These calculated values have been blurred a little, so none is exact

At the approximate HSE06 level, Be at a site normally held by Ga and Sc occupying one Ga site on neighbouring sites in wurtzite GaN shows a reaction energy gain for Be_Ga(-1) + Sc_Ga(0) → Be_Ga–Sc_Ga(-1) of 0.15 eV.

At the approximate HSE06 level, a vacancy of Y next to interstitial H in C-type Y2O3 shows a defect-pair binding energy for v_Y(-3) + H_i(+1) → v_Y–H_i(-2) of 2.09 eV.

At the approximate HSE06 level, Si on Hf's site next to interstitial H in HfZrO4 in Pc (an ordered alloy) shows an energy of the +1/-1 transition above the valence band top of 3.79 eV.

According to approximate HSE06, In in place of one Si atom beside substitutional Al on the Si sublattice in c-Si has a pair binding energy (Al_Si(-1) + In_Si(0) → Al_Si–In_Si(-1)) of 0.94 eV.

According to approximate HSE06, a vacant aluminum site beside a chlorine atom occupying an oxygen site in α-Al2O3 (remark: Cl_O–v_Al can rearrange into a lower defect) has a location of ε(+1/0) above the valence band edge of 1.28 eV.

According to approximate HSE06, a F atom at an interstitial site beside a B_Si substitution in zinc-blende SiGe in F-43m (an ordered alloy) (remark: B_Si–F_i can rearrange into a lower defect; B_Si(-1) can rearrange into a lower defect; F_i can rearrange into a lower defect) has a fixed-charge binding energy for B_Si(-1) + F_i(-1) → B_Si–F_i(-2) of -0.8 eV.

According to approximate HSE06, the first-neighbour pair formed by an extra H atom between lattice sites and substitutional Sc on the Hf site in monoclinic HfO2 has a +1/0 level, VBM-referenced of 0.21 eV.

At the approximate HSE06 level, F occupying one O site and Mg on the Ti sublattice on neighbouring sites in anatase TiO2 shows a binding energy for E_F pinned at the conduction band's bottom of 0.51 eV.

According to approximate HSE06, Ti at a Si site beside an O atom occupying a C site in 4H-SiC in P63mc has a neutral complex dissociation energy of 1.21 eV.

According to approximate r2SCAN, Br atom at an interstitial site with charge -1 in LaAlO3 (rhombohedral) has a migration barrier (in all three dimensions) of 0.95 eV.

According to approximate HSE06, substitutional antimony on the germanium sublattice beside a P_Ge substitution in Ge-I has a defect-pair binding energy for P_Ge(+1) + Sb_Ge(+1) + 2 e⁻ → P_Ge–Sb_Ge(0) of 0.02 eV.

At the approximate HSE06 level, a nearest-neighbor pair of interstitial Na and C on the O site in α-quartz SiO2 (remark: C_O–Na_i(+1) is lower with its parts further apart) shows a binding energy (positive if they attract) (C_O(0) + Na_i(+1) → C_O–Na_i(+1)) of 0.08 eV.

According to approximate HSE06, a complex of a P atom occupying a Si site and a vacant O site in hafnon (HfSiO4) has an energy lowering upon pairing, P_Si(-1) + v_O(0) → P_Si–v_O(-1) of 1.14 eV.

At the approximate HSE06 level, C on O's site next to C on O's site in monoclinic ZrO2 (remark: a level of C_O–C_O may be missing) shows a +2/+1 charge-state transition energy above the VBM of 3.82 eV.

According to approximate HSE06, a single Si vacancy and Ge substituting for Si side by side in β-Si3N4 (remark: Ge_Si–v_Si can rearrange into a lower defect; v_Si can rearrange into a lower defect) has a charge-neutral pair binding energy of -0.05 eV.

According to approximate HSE06, tantalum replacing a tungsten atom beside chlorine replacing a sulfur atom in 2H-WS2 in P63/mmc has a binding energy in the neutral charge state of 1.76 eV.